# Properties predicted by machine learning for real and hypothetical materials (not first-principles results)

Crystal  Theory  Remark  Density [g/cm³]
glassy Al-P-O (cation ratio Al:P = 85:15)  ML-r2SCAN+rVV10  a learned potential made the glass  3.01
glassy W-In-B-O (cation ratio W:In:B = 73:23:4)  ML-r2SCAN+rVV10  a learned potential made the glass  5.66
amorphous Sc51Si49 oxynitride with 56% N  ML-r2SCAN+rVV10  a learned potential made the glass  3.35
amorphous Fe65Co15Zr16P4  ML-r²SCAN  a learned potential made the glass  7.51
glassy Zn-Ge-In-Ga-O (cation ratio Zn:Ge:In:Ga = 51:30:15:4)  ML-r2SCAN+rVV10  a learned potential made the glass  5.39
glassy Zn-Si-Sn-O (cation ratio Zn:Si:Sn = 63:23:14)  ML-r2SCAN+rVV10  a learned potential made the glass  4.92
amorphous Zr60Al25Mg15 oxide  ML-r2SCAN+rVV10  a learned potential made the glass  4.73
glassy Te30Hf4.5O59N6.6  ML-r2SCAN+rVV10  a learned potential made the glass  5.84